Estimated by a model fitted to DFT

According to ML-r2SCAN+rVV10, Co2FeAl (111) deposited on yttrium nitride (100) (remark: this method failed a lab check: work of separation) has a work of separation W_sep of 2.2 J m-2.
According to ML-r2SCAN+rVV10, gold (001) bonded to Al-ended aluminum diboride (0001) (remark: this method has passed no lab check, and failed one on pairs that react) has a work of separation W_sep of 3.1 J m-2.
According to ML-r2SCAN+rVV10, Fm-3m Co(100) on Cmcm TaB(010) has a work of separation W_sep of 5.1 J m-2.
At the ML-r2SCAN+rVV10 level, ScAlN2 (010) [wurtzite (10-10)] deposited on SrZn2P2 (0001) shows a work of separation W_sep of 1.7 J m-2.
According to ML-r2SCAN+rVV10, Pb(111) on In2O3(11−20) (corundum structure) (remark: this method failed a lab check: a work of adhesion's change between two substrates) has a work of separation W_sep of 0.8 J m-2.
According to ML-r2SCAN+rVV10, thulium oxyiodide (001) deposited on ilmenite-type calcium stannate (10-14) has a work of separation W_sep of 0.3 J m-2.
At the ML-r2SCAN+rVV10 level, tantalum monoboride (001) deposited on zinc metatitanate (0001) (remark: this method failed a lab check: work of separation) shows a work of separation W_sep of 2.4 J m-2.
At the ML-r2SCAN+rVV10 level, zirconium (10-11) deposited on FeCo (110) shows a work of separation W_sep of 4.3 J m-2.
According to ML-r2SCAN+rVV10, SmSI (0001) deposited on sodium chloride (110) has a work of separation W_sep of 0.2 J m-2.
According to ML-r2SCAN+rVV10, PrMg2 (110) deposited on phosphorus pentoxide (100) (remark: this method failed a lab check: work of separation) has a work of separation W_sep of 1.5 J m-2.
According to ML-r2SCAN+rVV10, Zr2InN (0001) deposited on nickel ditelluride (0001) has a work of separation W_sep of 2.7 J m-2.
At the ML-r2SCAN+rVV10 level, lead (100) deposited on HoTl (111) shows a work of separation W_sep of 1.5 J m-2.
At the ML-r2SCAN+rVV10 level, 1T'-MoTe2 (001) deposited on Nb2Se3 (10-1) shows a work of separation W_sep of 0.4 J m-2.
According to ML-r2SCAN+rVV10, F-43m GaSb(111)B on Fm-3m LiI(111) has a work of separation W_sep of 0.4 J m-2.
According to ML-r2SCAN+rVV10, LaRh (010) deposited on YCu5 (10-10) has a work of separation W_sep of 2 J m-2.
At the ML-r2SCAN+rVV10 level, ScPt (111) deposited on NdMg2 (111) shows a work of separation W_sep of 2.7 J m-2.
According to ML-r2SCAN+rVV10, strontium (001) bonded to sodium chloride (110) (remark: this method failed a lab check: a work of adhesion's change between two substrates) has a work of separation W_sep of 0.4 J m-2.
According to ML-r2SCAN+rVV10, pentamolybdenum trisilicide (110) deposited on dimolybdenum carbide (010) has a work of separation W_sep of 4.5 J m-2.
At the ML-r2SCAN+rVV10 level, Im-3m Fe(110) on C2/m Pt3Si(11-1) shows a work of separation W_sep of 4.3 J m-2.
According to ML-r2SCAN+rVV10, PtCoO2 (0001) deposited on InGaO3 (0001) (remark: this method failed a lab check: work of separation) has a work of separation W_sep of 2.3 J m-2.
At the ML-r2SCAN+rVV10 level, dimolybdenum nitride (001) deposited on indium monotelluride (110) shows a work of separation W_sep of 2 J m-2.
According to ML-r2SCAN+rVV10, P63/mcm Ti5Si3(0001) on Fm-3m CoSi2(111) has a work of separation W_sep of 3.5 J m-2.
According to ML-r2SCAN+rVV10, P63/mmc Cr2AlC(10-10) on R32 Ni3Se2(10-11) has a work of separation W_sep of 1.5 J m-2.
According to ML-r2SCAN+rVV10, AgScO2 (01-12) deposited on gallium antimonide (110) has a work of separation W_sep of 0.5 J m-2.